ML estimates (not calculations).

ML-r2SCAN meta-GGA gives the amorphous Al₂O₃/Hf₃Sb interface (remark: a learned potential made the glass; this method failed a lab check) an EWF of 3.73 eV.
ML-r2SCAN meta-GGA gives Ce₂Y₃Al₁₁Ag₄ (space group No. 10) an estimated band gap of 0.00 eV.
ML-r2SCAN meta-GGA gives Ti9Be3Fe4Mo2 (space group P4/mmm) an estimated band gap of 0.00 eV.
ML-r2SCAN meta-GGA gives PrRu₂Si₂ (space group No. 139) a bulk modulus of 140 GPa.
ML-r2SCAN+rVV10 with HSE06 band edges gives a WSi₂(001)/KZnF₃(110) stack (remark: this method failed a lab check) an electron Schottky barrier of 1.82 eV.
ML-r2SCAN meta-GGA gives Fe in the Au matrix (T = 650 K) a free energy of grain boundary segregation of -0.10 eV.
ML-r2SCAN meta-GGA gives Ca(O₂)Br (space group No. 12) (300 K) an isotopically pure lattice thermal conductivity of 2.60 W/mK.
ML-r2SCAN+rVV10 gives B4H12C14SeO4 (space group P-1) an estimated band gap of 2.94 eV.
ML-r2SCAN meta-GGA predicts that Ag₂SiO₃ (silver metasilicate) (space group No. 34) has an ε∞ of 4.22.
ML-r2SCAN meta-GGA gives BaPtGa₃(100) surface (space group No. 107) a vacuum work function of 3.40 eV.
ML-HSE06 hybrid DFT gives ScSbSe3 (space group Pnma) an estimated band gap of 1.67 eV.
ML-r2SCAN meta-GGA gives RbZn(HSeO₃)₂Cl(010) surface (space group No. 13) (from the bulk band edges) an E_vac − E_VBM of 6.99 eV.
ML-r2SCAN meta-GGA gives TmMg₂Co₇Cu₇(01-13) surface (space group No. 143) a vacuum work function of 4.17 eV.
ML-HSE06 hybrid DFT gives BaFeGeSbAs (space group No. 6) an estimated band gap of 0.00 eV.
ML-r2SCAN meta-GGA predicts that La₄Fe₃Cu₅ (space group No. 12) has a ΔHf of 0.01 eV per atom.
ML-DD-RSH-CAM gives Hᵢ in As₂Pd₂O₅ (space group No. 84) (remark: further charges may be stable) a (+/0) charge transition level above the VBM of 2.34 eV.
ML-r2SCAN+rVV10 gives bilayer CrCuP₂S₆ (remark: this method failed a lab check) a reversible work of separation per unit interface area of 0.268 J m⁻².
an ML model of a learned potential predicts that amorphous Ge₃₈Bi₁₆Sb₇Te₃₉ has a ρ of 5.64 g/cm3.
ML-r2SCAN meta-GGA predicts that ordered Ba₀.₁₈₇₅Ca₀.₈₁₂₅ (space group No. 38) has a modulus of elasticity in shear of 7.4 GPa.
ML-DFT (PBEsol) gives Ta₄Al₁₁IrW₇ (space group No. 139) a modulus of elasticity in shear of 102 GPa.
ML-HSE06, on the structure from r2SCAN+rVV10 predicts that Ca₃La₂WBr₆O₇ (space group No. 1) has an electronic contribution to the relative permittivity at the HSE06 level of 3.73.
ML-r2SCAN+rVV10 gives amorphous C42In32Zn26 oxide (remark: a learned potential made the glass) a modulus of elasticity in tension of 78 GPa.
ML-HSE06 hybrid DFT gives amorphous 33.1La₂O₃–62.1SiO₂–4.8Al₂O₃ (mol%) (remark: a learned potential made the glass) an estimated band gap including tail states of 5.68 eV.
ML-r2SCAN meta-GGA gives NaBa₃O₂(010) surface (space group No. 63) a vacuum work function of 2.31 eV.
ML-r2SCAN meta-GGA gives Nb₁₄AlZn₃Ag₃W (space group No. 38) a ΔHf of -0.01 eV per atom.
ML-r2SCAN with HSE06 band edges predicts that a Ni₄B₃/diamond(110) Schottky contact (remark: this method failed a lab check) has an electron Schottky barrier of 4.39 eV.
ML-RPBE gives Y₆Be₂Ni₃(10-10) surface (space group No. 187) a RPBE-calculated chlorine adsorption energy ΔE_Cl* of -2.90 eV.
an ML model of a dielectric-dependent hybrid+SOC gives the interface of AgNbO₃ with KTaO₃ (substrate: SrTiO₃(001)) (remark: this method failed a lab check) a conduction-band edge of KTaO₃ above that of AgNbO₃ of 0.61 eV.
ML-HSE06 hybrid DFT gives Li₂ZnSiSe₂S₂(100) surface (space group No. 5) (from the bulk band edges) an E_vac − E_VBM of 6.06 eV.
ML-r2SCAN+rVV10 with HSE06 band edges gives a Co₂MnSi(110)/InGaO₃(11-20) stack (remark: this method failed a lab check) an electron Schottky barrier of 0.15 eV.
ML-HSE06 hybrid DFT predicts that Sr2HgI4 (space group R-3m) has an estimated band gap of 3.97 eV.
ML-r2SCAN+rVV10 predicts that amorphous Ga13In3Te44S40 (remark: a learned potential made the glass) has a modulus of elasticity in tension of 23.7 GPa.